Values estimated by a neural network for known or invented materials (not first-principles results)

[ML-r2SCAN] Ba2In24Pd7Pt (P-62m, no. 189): bare plasma frequency ω_pl = 3.95 eV